Machine-learning estimates, not calculations

At the estimated r²SCAN+rVV10 level, fcc Co(111)/Hf₂Si(101) shows a work of separation of 3.76 J m⁻².